Estimated by a model fitted to DFT

antiferrodistortive SrTiO3, Al at a Ti site paired with Be at a Sr site | ML-HSE06 | binding energy (positive if they attract) (Al_Ti(-1) + Be_Sr(+1) → Al_Ti–Be_Sr(0)) 0.1 eV
β-Ga2O3, complex of an empty O lattice site and K occupying one Ga site at nearest-neighbour separation | ML-estimated HSE06 | binding energy (positive if they attract) (K_Ga(-1) + v_O(+2) → K_Ga–v_O(+1)) 2.45 eV